* Ag1 Pa1 Rh1 S5 in Pc: ML-HSE06 estimated band gap 0.00 eV
* P1 S1 Sb2 Sr6 in P2_1/c: ML-HSE06 estimated band gap 0.00 eV